Machine-learning estimates, not calculations

m-HfO2, nitrogen–vacancy complex (N_i–V_O)
functional: ML-predicted DFT-HSE06
remark: shallow levels aren't counted
ε(5+/4+) − Ev: 0.64 eV

alpha-Al2O3, chlorine–iron complex (Cl_i–Fe_Al)
functional: ML-DFT-HSE06
remark: shallow levels aren't counted
ε(1-/2-) − Ev: 5.06 eV

argutite (GeO2), tellurium–antimony complex (Te_O–Sb_Ge)
functional: estimated DFT-HSE06
remark: shallow levels aren't counted
ε(3+/2+) − Ev: 0.82 eV

4H-CSi, beryllium–hydrogen complex (Be_i–H_Si)
functional: ML-DFT-HSE06
remark: shallow levels aren't counted
ε(0/1-) − Ev: 1.75 eV

bixbyite In2O3, manganese–arsenic complex (Mn_i–As_In)
functional: surrogate DFT-HSE06
remark: shallow levels aren't counted
ε(5+/4+) − Ev: 0.8 eV

beta-Ga2O3 (space group C2/m), Re on Ga's site next to a vacancy of Ga
functional: ML-DFT-HSE06
remark: shallow levels aren't counted
ε(2+/1+) − Ev: 1.38 eV

wurtzite AlN (space group P63mc, #186), oxygen–manganese complex (O_i–Mn_Al)
functional: ML-estimated DFT-HSE06
remark: shallow levels aren't counted
ε(1-/2-) − Ev: 3.43 eV

zinc-blende GeSi, palladium–boron complex (Pd_Ge–B_Ge), chemically ordered alloy
functional: ML-estimated DFT-HSE06
remark: shallow levels aren't counted
ε(0/1-) − Ev: 0.31 eV

m-O2Zr, phosphorus–barium complex (P_Zr–Ba_Zr)
functional: surrogate DFT-HSE06
remark: shallow levels aren't counted
ε(1-/3-) − Ev: 4.59 eV

GaInO4Zn (space group P2/m, #10), yttrium–beryllium complex (Y_In–Be_Ga), chemically ordered alloy
functional: estimated DFT-HSE06
remark: shallow levels aren't counted
ε(0/1-) − Ev: 0.8 eV

2H-Se2W (space group P63/mmc, #194), tantalum–magnesium complex (Ta_W–Mg_W)
functional: ML-estimated DFT-HSE06
remark: shallow levels aren't counted
ε(0/1-) − Ev: 0.23 eV

diamond cubic Si (space group Fd-3m, #227), tin–gold complex (Sn_Si–Au_Si)
functional: ML-estimated DFT-HSE06
remark: shallow levels aren't counted
ε(0/1-) − Ev: 0.67 eV

HfO4Zr (space group Pc, #7), tellurium–aluminum complex (Te_O–Al_Zr), chemically ordered alloy
functional: surrogate DFT-HSE06
remark: shallow levels aren't counted
ε(5+/3+) − Ev: 1.17 eV

wurtzite GaN, tungsten–silicon complex (W_Ga–Si_Ga)
functional: surrogate DFT-HSE06
remark: shallow levels aren't counted
ε(3+/2+) − Ev: 1.42 eV

rutile TiO2 (space group P42/mnm, tetragonal), O-site Br adjacent to Ti-site K
functional: ML-DFT-HSE06
remark: shallow levels aren't counted
ε(2+/0) − Ev: 0.61 eV

cubic diamond (C), beryllium–silver complex (Be_C–Ag_C)
functional: ML-estimated DFT-HSE06
remark: shallow levels aren't counted
ε(1-/2-) − Ev: 3.16 eV

zinc-blende AsGa, fluorine–carbon complex (F_i–C_Ga)
functional: ML-predicted DFT-HSE06
remark: shallow levels aren't counted
ε(2+/0) − Ev: 0.04 eV

diamond-cubic Ge (space group Fd-3m), Au on Ge's site next to In on Ge's site
functional: surrogate DFT-HSE06
remark: shallow levels aren't counted
ε(1-/2-) − Ev: 0.5 eV

c-AsB, indium–chlorine complex (In_B–Cl_As)
functional: ML-predicted DFT-HSE06
remark: shallow levels aren't counted
ε(2+/1+) − Ev: 0.59 eV

zinc-blende SZn (space group F-43m, #216), germanium–gallium complex (Ge_Zn–Ga_Zn)
functional: ML-estimated DFT-HSE06
remark: shallow levels aren't counted
ε(3+/1+) − Ev: 1.29 eV

zinc-blende InP, beryllium–vacancy complex (Be_i–V_P)
functional: ML-DFT-HSE06
remark: shallow levels aren't counted
ε(1+/0) − Ev: 1.3 eV

tetragonal SrTiO3 (space group I4/mcm), Al on Ti's site next to Lu on Ti's site
functional: ML-DFT-HSE06
remark: shallow levels aren't counted
ε(0/2-) − Ev: 0.55 eV

wurtzite ZnO (space group P63mc), Sr on Zn's site next to interstitial vanadium (V, which isn't a vacancy)
functional: ML-predicted DFT-HSE06
remark: shallow levels aren't counted
ε(2+/1+) − Ev: 1.93 eV

zinc-blende GaP (space group F-43m, #216), fluorine–titanium complex (F_i–Ti_Ga)
functional: estimated DFT-HSE06
remark: shallow levels aren't counted
ε(2+/0) − Ev: 0.05 eV

rhombohedral LaAlO3 (space group R-3c), Sb on La's site next to interstitial Na
functional: surrogate DFT-HSE06
remark: shallow levels aren't counted
ε(1-/3-) − Ev: 5.27 eV